Estimates from a network trained on simulations (not first-principles results)

1. ordered Ta0.5Nb2.5As (P-4m2): ML-DFT (r2SCAN) interband ε2 (1.5 eV) 35.8
2. Ta9Cr6In6Si20Ge4 (P4/mmm): ML-DFT (r2SCAN) interband ε2 (1.5 eV) 24.7